crystal  space group  functional  predicted bandgap [eV]
Ca3CuFeO8Sr3  Pnma, #62  ML-hybrid DFT (HSE06)  3.3